{"compound": "ordered Cd0.75Zn0.25Te", "space_group": "I-42m", "system": "erbium substitutional on tellurium", "method": "ML-r2SCAN+rVV10 with HSE06 band edges", "remark": "further charges may be stable; 4f levels left out", "acceptor ionization energy (0/1-) [eV]": 1.22}
{"compound": "Al2O3 covered by largely disordered IrW", "method": "ML-DFT-r2SCAN", "remark": "a learned potential made the glass", "unrelaxed W_ad [J m-2]": 2.66}